La2TiIn4Al3 (P-4m2)
functional: ML-r²SCAN
plasma energy: 2.36 eV

CoCs7 (I-43m)
functional: ML-r²SCAN
plasma energy: 1.87 eV

Ca2Rh3P3 (Pmmn)
functional: ML-r²SCAN
plasma energy: 2.87 eV

FePd9Bi2 (P4/mmm)
functional: ML-r²SCAN
plasma energy: 2.42 eV